compound, symmetry, case, method, ionisation energy [eV]
Na2Ni3Se4, Fmmm, "(111) surface, from the bulk band edges", ML-hybrid DFT (HSE06), 5.1
Mg3HgO4, "Cmmm, No. 65", "(010) face, from the bulk band edges", ML-hybrid DFT (HSE06), 5.4
Mg2C3, "C2/m, No. 12", "(11-1) face, from the bulk band edges", ML-DFT (r2SCAN), 3.8
CuFeO2, "P63/mmc, No. 194", "(10-11) face, from the bulk band edges", ML-hybrid DFT (HSE06), 5.2
Ta2CrSn4MoO12, "Fm-3m, No. 225", "(100) face, from the bulk band edges", ML-r²SCAN+U, 4.7
CrOH, "P6/m, No. 175", "(20-21) face, from the bulk band edges", ML-DFT (r2SCAN), 5.0
EuBr2, "Pnma, No. 62", "(100) face, from the bulk band edges", ML-r²SCAN+rVV10, 4.5
Bi3TaO7, Cm, "(10-2) surface, from the bulk band edges", ML-hybrid DFT (HSE06), 6.2
LaGaO3, "R-3c, No. 167", "(11-23) face, from the bulk band edges", ML-DFT (r2SCAN), 6.7
LiZnAs, "C2/c, No. 15", "(001) face, from the bulk band edges", ML-hybrid DFT (HSE06), 4.0
ScNbO4, "I41/a, No. 88", "(100) face, from the bulk band edges", ML-hybrid DFT (HSE06), 8.6
CaTiO3, "P4mm, No. 99", "(110) face, from the bulk band edges", ML-DFT (r2SCAN), 6.6